ML estimates for possibly hypothetical materials (not first-principles results):

When F on S's site in BaAu2SnS4 in C2221 is calculated with ML-DD-RSH-CAM (remark: further charges may be stable), the acceptor ionization energy (−1/0) is 0.96 eV.
When Li vacancy in RbLi(NO3)2 in I-42d is calculated with ML-r2SCAN with HSE06 band edges (remark: further charges may be stable), the acceptor ionization energy (−1/0) is 2.18 eV.
We ran ML-r2SCAN with HSE06 band edges on substitutional bismuth on the tellurium site in monoclinic CuLaTeS in P21/c, monoclinic (remark: further charges may be stable) and found that its acceptor ionization energy (−1/0) is 0.14 eV.
When substitutional nitrogen on the oxygen site in orthorhombic Cd4OS3 in Pmn21, orthorhombic is calculated with ML-r2SCAN with HSE06 band edges (remark: further charges may be stable), the acceptor ionization energy (−1/0) is 0.99 eV.
We ran ML-HSE06 on substitutional oxygen on the bismuth site in rhombohedral Bi2Te2S in R-3m, rhombohedral (remark: further charges may be stable) and found that its acceptor ionization energy (−1/0) is 0.24 eV.
When substitutional lithium on the calcium site in titanite-type TaAlCaO5 is calculated with ML-DD-RSH-CAM (remark: further charges may be stable), the acceptor ionization energy (−1/0) is 2.17 eV.
When substitutional hafnium on the lanthanum site in monoclinic Y7LaO12 in C2/c, monoclinic is calculated with ML-r2SCAN with HSE06 band edges (remark: further charges may be stable), the acceptor ionization energy (−1/0) is 5.32 eV.
We ran ML-DD-RSH-CAM on substitutional magnesium on the lanthanum site in triclinic Mo4La3O16F in P-1, triclinic (remark: further charges may be stable) and found that its acceptor ionization energy (−1/0) is 2.37 eV.
We ran ML-HSE06 on substitutional carbon on the phosphorus site in monoclinic Mg2Si2As3P in C2, monoclinic (remark: further charges may be stable) and found that its acceptor ionization energy (−1/0) is 0.11 eV.
We ran ML-HSE06 on Mg on Al's site in GaAl3P4 in P-43m (remark: further charges may be stable) and found that its acceptor ionization energy (−1/0) is 0.09 eV.
We ran ML-r2SCAN with HSE06 band edges on substitutional lanthanum on the barium site in cubic barium fluoride (BaF2) in Fm-3m, cubic (remark: further charges may be stable) and found that its acceptor ionization energy (−1/0) is 8.47 eV.
When a gold vacancy defect in orthorhombic Au3P4O3Br3 in Pnma, orthorhombic is calculated with ML-DD-RSH-CAM (remark: further charges may be stable), the acceptor ionization energy (−1/0) is 1.26 eV.